Surrogate-model predictions for known or invented materials (not first-principles results)

Task: estimate the ML-r2SCAN result for SrMg4Ga2 (P42/mnm).
Answer: longitudinal sound velocity vL 4.88 km/s

Q: What does ML-r2SCAN give for Li3BeF5 (I4/mcm)?
A: The electronic polarisability is 4.98 Å³ per formula unit.

Q: What does ML-r2SCAN+rVV10 give for InSn3Sb (I4/mcm)?
A: The reflectance at a wavelength of 450 nm is 71.9 %.

Q: What does ML-r2SCAN give for ZnPd5La4 (C2/m)?
A: The interband ε2 at 0.5 eV is 71.